At the ML-r2SCAN level, the (10-1) surface of Sr2ZnO3 in C2/c (from the bulk band edges) shows an ionization energy of 4.0 eV.

According to ML-HSE06, the Sr2SnGeTe4 (100) surface in No. 10 (from the bulk band edges) has an ionization energy of 4.6 eV.

According to ML-HSE06, the La4Y4Hf5O22 (10-11) surface in No. 164 (from the bulk band edges) has an ionization energy of 6.6 eV.

According to ML-HSE06, the (10-11) surface of Tm2O2(CN2) in P63/mmc (from the bulk band edges) (remark: 4f levels left out) has an ionization energy of 6.8 eV.

According to ML-HSE06, the (0001) surface of In3FeO6 in R-3 (from the bulk band edges) has an ionization energy of 6.7 eV.

At the ML-r2SCAN level, the Cs2O (110) surface in No. 62 (from the bulk band edges) shows an ionization energy of 2.0 eV.

At the ML-r2SCAN+U level, the (-321) surface of Ni2CoMoO6 in P-1 (from the bulk band edges) shows an ionization energy of 6.4 eV.

At the ML-HSE06 level, the SnC2O4 (11-1) surface in No. 15 (from the bulk band edges) shows an ionization energy of 6.8 eV.